# Machine-learning estimates for possibly hypothetical materials (not calculations)

ML-r²SCAN predicts that ScRhIn2 [Cmcm] has a stiffness coefficient c12 of 76 GPa. ML-r²SCAN gives Ba₃Pt₇Au₂ [No. 166] a stiffness coefficient c12 of 97 GPa. ML-r²SCAN predicts that Sc₃Re₄Pd₂₄W₂ [No. 147] has a stiffness coefficient c12 of 155 GPa. ML-r²SCAN gives BaNd6Ga2Te3Ir [P-3m1] a stiffness coefficient c12 of 36 GPa. ML-r²SCAN predicts that La2Ir3AuGe4 [P-4m2] has a stiffness coefficient c12 of 94 GPa. ML-r²SCAN predicts that Y₂GaAgAs₃Au₃ [No. 115] has a stiffness coefficient c12 of 76 GPa. ML-r²SCAN gives Mn₂GaAg₈ [No. 123] a stiffness coefficient c12 of 68 GPa. ML-r²SCAN predicts that ZrTaPd₂Ge₂ [No. 99] has a stiffness coefficient c12 of 157 GPa.